Output of a DFT surrogate for known or invented materials (not simulated directly).

Formula & Space group & Functional & Result \\
\hline
Ag2ZnSnSeS3 & Cm & ML-DFT-HSE06 & high-frequency dielectric constant 6.44 \\
VSnAsO7 & P-1 & ML-DFT-HSE06 & high-frequency dielectric constant 3.53 \\
Mg2Zn4Si3Sn6O24 & C2/m & ML-DFT-r2SCAN & r2SCAN-calculated ε_inf 3.46 \\
Hf2O(AsO4)2 & C2/m & ML-DFT-r2SCAN & high-frequency dielectric constant 3.30 \\
Zn2SSe & R3m & ML-DFT-HSE06 & high-frequency dielectric constant 5.64 \\
Ba2TlGaO5 & Imma & ML-DFT-HSE06 & high-frequency dielectric constant 4.20 \\
Ti3Pd2PtO9 & P63/m & ML-r2SCANh & high-frequency dielectric constant 7.98 \\
YSbSe3 & Pnma & ML-DFT-r2SCAN & high-frequency dielectric constant 9.9 \\
BaMn2F6 & I-42m & ML-r2SCAN+U and HSE06 & high-frequency dielectric constant 2.19 \\
ordered W0.5Mo0.5O3 & P3 & ML-r2SCAN+U and HSE06 & high-frequency dielectric constant 5.01 \\
Eu2TiHg3Se3Br8 & P21/c & ML-r2SCAN and r2SCAN+rVV10 & high-frequency dielectric constant 5.45 \\
Ca2SiO4 & Pnma & ML-DFT-r2SCAN & r2SCAN-calculated ε_inf 2.82 \\
FeMo2S4 & C2/c & ML-DFT-HSE06 & high-frequency dielectric constant 14.2 \\
TaOCl2 & C2 & ML-DFT-r2SCAN & r2SCAN-calculated ε_inf 4.80 \\
ordered GaSe0.5S0.5 & P-3m1 & ML-DFT-r2SCAN & r2SCAN-calculated ε_inf 6.20 \\
CuP2TeO8 & P21/m & ML-r2SCANh & high-frequency dielectric constant 3.24 \\
Zr2UTe3Se12 & C2/m & ML-DFT-HSE06 & high-frequency dielectric constant 9.3 \\
Na4Re2OI10 & I4/mmm & ML-r2SCAN+rVV10 and HSE06 & high-frequency dielectric constant 4.88 \\
Y3CuSnO7 & P63 & ML-DFT-r2SCAN & high-frequency dielectric constant 4.42 \\
KCuMgTe2 & P3m1 & ML-DFT-r2SCAN & r2SCAN-calculated ε_inf 6.29 \\
NiTeO3 & R-3c & ML-B3LYP & high-frequency dielectric constant 5.20 \\
ScInMoO6 & Pbcn & ML-DFT-r2SCAN & high-frequency dielectric constant 5.37 \\
K4Bi3SbF16 & P1 & ML-DFT-r2SCAN & r2SCAN-calculated ε_inf 2.69 \\
TlIn3O10 & Pmmm & ML-DFT-HSE06 & high-frequency dielectric constant 4.02 \\